At the ML-r2SCAN+rVV10 level, C20H30Cl2O2P2Pt (P-1) shows an estimated bandgap energy of 3.31 eV.
According to ML-r²SCAN, the La-Ga-Au compound La2Ga3Au2 (C2/m) has an estimated bandgap energy of 0.00 eV.
At the ML-r2SCAN+rVV10 level, NaLiO (sodium lithium oxide) (P21/c) shows an estimated bandgap energy of 3.79 eV.
According to ML-r²SCAN, Sc3Ti3Ni2Ge8Rh2 (P-42m) has an estimated bandgap energy of 0.00 eV.